ML estimates:

At the ML-r2SCAN+U level, AsCaCo2O4 [C2] (remark: without LO-TO splitting) shows a highest Γ-point phonon frequency of 678 cm-1.
At the ML-DFT-r2SCAN level, calcium metaniobate (CaNb2O6) [Pnma] (remark: without LO-TO splitting) shows a highest Γ-point phonon frequency of 899 cm-1.
At the ML-r2SCAN+rVV10 level, BrOTm [P4/nmm] (remark: without LO-TO splitting) shows a highest Γ-point phonon frequency of 567 cm-1.
At the ML-DFT-r2SCAN level, NbO5RbTe [R3m] (remark: without LO-TO splitting) shows a highest Γ-point phonon frequency of 884 cm-1.
At the ML-DFT-r2SCAN level, Na2Co3S4 [Ibam] (remark: without LO-TO splitting) shows a highest Γ-point phonon frequency of 346 cm-1.
According to ML-DFT-r2SCAN, CaGe2N4Sr [I-4] (remark: without LO-TO splitting) has a highest Γ-point phonon frequency of 779 cm-1.
At the ML-DFT-r2SCAN level, Fe4GaS8 [F-43m] (remark: without LO-TO splitting) shows a highest Γ-point phonon frequency of 381 cm-1.
According to ML-DFT-r2SCAN, Hf5RuSn3 [P63/mcm] (remark: without LO-TO splitting) has a highest Γ-point phonon frequency of 226 cm-1.
At the ML-r2SCAN+rVV10 level, Ag2As7S [Amm2] (remark: without LO-TO splitting) shows a highest Γ-point phonon frequency of 310 cm-1.
At the ML-r2SCAN+U level, Co3O12Sc3Sr [C2/c] (remark: without LO-TO splitting) shows a highest Γ-point phonon frequency of 731 cm-1.
At the ML-DFT-r2SCAN level, As2InO8Y [I-4m2] (remark: without LO-TO splitting) shows a highest Γ-point phonon frequency of 907 cm-1.
At the ML-r2SCANh level, CaCu2GeS4 [Pmn21] (remark: without LO-TO splitting) shows a highest Γ-point phonon frequency of 403 cm-1.
According to ML-r2SCAN+U, ZnNiP4O12 [C2/c] (remark: without LO-TO splitting) has a highest Γ-point phonon frequency of 1324 cm-1.
At the ML-DFT-r2SCAN level, CuGaPS [I212121] (remark: without LO-TO splitting) shows a highest Γ-point phonon frequency of 385 cm-1.
According to ML-DFT-r2SCAN, B9Cs3MgO18Zn2 [P-3m1] (remark: without LO-TO splitting) has a highest Γ-point phonon frequency of 1495 cm-1.
At the ML-r2SCAN+rVV10 level, AuBr10GaTl8 [P-1] (remark: without LO-TO splitting) shows a highest Γ-point phonon frequency of 187 cm-1.